None of the values below was calculated or measured; each is a machine-learned estimate of what the named method would yield. Some random noise has been added.

The trap binding energy (last interstitial only, all species neutral, positive if trapped) that ML-estimated HSE06 assigns to an extra O atom between lattice sites trapped by a vacancy decorated with three Si on adjacent substitutional sites in Ge is 2.9 eV.
We report the ML-estimated HSE06 binding energy (cost of moving the two defects far apart, all species neutral) for O on the Si sublattice paired with Ga at a site normally held by Si at nearest-neighbour distance in SiGe, ordered as zinc blende (the real alloy is random) as 0.92 eV.
Result for SiGe (F-43m) containing the Cr interstitial and the Ru-on-Ge substitution as nearest neighbours (remark: all defects neutral), ML-estimated HSE06 level, defect-defect binding energy: 1.8 eV.
Question: For the nearest-neighbour pair of the Co_i defect and the Au_Ge substitutional defect in SiGe, what is the defect binding energy (pair and separate parts all uncharged, positive means bound) in ML-estimated HSE06? Answer: 1.6 eV.
